Estimated by a model fitted to DFT

ML-predicted HSE06 run on monoclinic HfO2, 1NN complex of the Na_i defect with Mg substituting for Hf (remark: shallow levels aren't counted) finished: transition level for +1/-1 relative to the VBM = 0.99 eV